Estimated by a model fitted to DFT

| formula | method | remark | result |
|---|---|---|---|
| tetragonal Ba2Nb5O9(001)/B2 TiTc(110) interface | ML-r2SCAN+rVV10 | - | work of separation (WoS) 2.18 J m⁻² |
| P-3m1 Ti2O(01-11) on P4/mmm FePt(001) | ML-r2SCAN+rVV10 | - | work of separation (WoS) 4.4 J m⁻² |
| hexagonal ScB2(0001)/cubic ScAl3(110) interface | ML-r2SCAN+rVV10 | - | work of separation (WoS) 4.16 J m⁻² |
| P4/mmm BaNb4O6(001) on Fm-3m ZrN(100) | ML-r2SCAN+rVV10 | - | work of separation (WoS) 1.44 J m⁻² |
| rhombohedral InF3(01-12)/tetragonal CuGaS2(101) interface | ML-r2SCAN+rVV10 | - | work of separation (WoS) 0.88 J m⁻² |
| Pm-3m LaMg(110) on R-3m KErS2(0001) | ML-r2SCAN+rVV10 | this method failed a lab check: work of separation | work of separation (WoS) 0.19 J m⁻² |
| Ir(111) in contact with Al-terminated Ti2AlN(0001) | ML-r2SCAN+rVV10 | this method has passed no lab check, and failed one on pairs that react | interfacial cleavage energy 4.81 J m⁻² |
| Fm-3m Pt(111) on Pnma Sn2S3(001) | ML-r2SCAN+rVV10 | this method failed a lab check: work of separation | work of separation (WoS) 1.44 J m⁻² |
| tetragonal CoPt(001)/hexagonal ScTe(10-10) interface | ML-r2SCAN+rVV10 | - | work of separation (WoS) 1.69 J m⁻² |
| cubic LaRu2(111)/L21 Co2FeGa(100) interface | ML-r2SCAN+rVV10 | - | work of separation (WoS) 3.17 J m⁻² |
| β-K2SO4(100)/orthorhombic AlGaN2(100) [wurtzite (11-20)] interface | ML-r2SCAN+rVV10 | - | work of separation (WoS) 0.67 J m⁻² |
| Sn(100) in contact with polar orthorhombic hafnia-structured HfO2(210) | ML-r2SCAN+rVV10 | this method failed a lab check: a work of adhesion's change between two substrates | interfacial cleavage energy 0.8 J m⁻² |
| kagome CoSn(0001)/pyrite-type PdSb2(111) interface | ML-r2SCAN+rVV10 | - | work of separation (WoS) 2.83 J m⁻² |
| bcc Li(110)/fcc Ac(110) interface | ML-r2SCAN+rVV10 | - | work of separation (WoS) 1.12 J m⁻² |
| rhombohedral PdCoO2(01-15)/AlB2-type YbSi2(11-20) interface | ML-r2SCAN+rVV10 | - | work of separation (WoS) 3.12 J m⁻² |
| hexagonal Nb4AlC3(0001)/hexagonal BaNiO3(10-10) interface | ML-r2SCAN+rVV10 | this method failed a lab check: work of separation | work of separation (WoS) 3.54 J m⁻² |
| P6/mmm LaCu2(0001) on Cmc21 Zn2PN3(100) | ML-r2SCAN+rVV10 | this method failed a lab check: work of separation | work of separation (WoS) 1.93 J m⁻² |
| cubic Mo3Ge(100)/bcc Li(100) interface | ML-r2SCAN+rVV10 | - | work of separation (WoS) 2.22 J m⁻² |
| perovskite KTaO3(110)/orthorhombic RuSb2(110) interface | ML-r2SCAN+rVV10 | - | work of separation (WoS) 0.63 J m⁻² |
| L12 VIr3(100)/orthorhombic K2PtS2(011) interface | ML-r2SCAN+rVV10 | this method failed a lab check: work of separation | work of separation (WoS) 1.33 J m⁻² |
| cubic YPt3(110)/tetragonal BaNb4O6(001) interface | ML-r2SCAN+rVV10 | - | work of separation (WoS) 1.89 J m⁻² |
| bcc Mo(110)/orthorhombic InVO4(001) interface | ML-r2SCAN+rVV10 | this method failed a lab check: work of separation | work of separation (WoS) 2.61 J m⁻² |
| CuPd(110) in contact with MoB2(10−14) | ML-r2SCAN+rVV10 | this method has passed no lab check, and failed one on pairs that react | interfacial cleavage energy 3.43 J m⁻² |
| cubic RuAl(111)/rhombohedral PdCoO2(0001) interface | ML-r2SCAN+rVV10 | - | work of separation (WoS) 4.93 J m⁻² |